formula, space group, system, method, result
thallium copper zinc sulfide (TlCuZn12S14), No. 85, (100) surface plane, an ML model of the study of adsorption in HSE06+D4 (starting from r2SCAN+rVV10's structures), adsorption energy of oxygen from HSE06 with the D4 dispersion correction 2.03 eV
intermetallic Sc2ZrAl5 (010) surface, No. 36, -, ML-r²SCAN, ΔE_N* (r2SCAN) -1.74 eV
InP (indium(III) phosphide), No. 186, (10-10) surface plane, an ML model of the study of adsorption in HSE06 (starting from r2SCAN's structures), E_ads(H) from HSE06 0.24 eV
gallium zirconium nitride (GaZr4N3), No. 194, (10-10) surface plane, ML-r²SCAN, ΔE_H* (r2SCAN) -0.76 eV
scandium zirconium carbide (Sc3Zr6C8), No. 146, (10-11) surface plane, an ML model of the study of adsorption in HSE06 (starting from r2SCAN+rVV10's structures), E_ads(H) from HSE06 -1.44 eV
intermetallic La5Ir2 (010) surface, No. 63, -, ML-RPBE, N adsorption energy (RPBE) -1.70 eV
V4ZnInC2, P-6m2, (11-22) surface, ML-r²SCAN, ΔE_S* (r2SCAN) -2.88 eV
Cd3Hf8O24Sr4Zn (001) surface, No. 2, -, an ML model of the study of adsorption in HSE06+D4 (starting from r2SCAN's structures), adsorption energy of fluorine from HSE06 with the D4 dispersion correction 1.74 eV
silver zinc thallium telluride (AgZn2TlTe4), No. 121, (102) surface plane, ML-RPBE, H adsorption energy (RPBE) 0.55 eV
ScIn2, I41/amd, (100) surface, ML-r²SCAN, ΔE_H* (r2SCAN) -0.50 eV
AgAs2In3Se2 (001) surface, No. 115, -, an ML model of the study of adsorption in HSE06+D4 (starting from r2SCAN's structures), adsorption energy of oxygen from HSE06 with the D4 dispersion correction 2.27 eV
InSi2Ti (0001) surface, No. 166, -, ML-RPBE, RPBE-calculated adsorption energy E_ads for OOH 3.68 eV
S4C2, P42nm, (100) surface, an ML model of the study of adsorption in HSE06+D4 (starting from r2SCAN+rVV10's structures), adsorption energy E_ads of CO calculated using HSE06 with the D4 dispersion correction -0.16 eV
potassium europium cobalt phosphide (KEuCo4P4), No. 65, (191) surface plane, an ML model of the study of adsorption in HSE06+D4 (starting from r2SCAN+rVV10's structures), adsorption energy E_ads of CO calculated using HSE06 with the D4 dispersion correction -1.61 eV
scandium zirconium nitride (Sc4Zr3N8), No. 166, (10-14) surface plane, ML-RPBE, H adsorption energy (RPBE) -0.65 eV
intermetallic CrMg (101) surface, No. 123, -, ML-RPBE, H adsorption energy (RPBE) -0.50 eV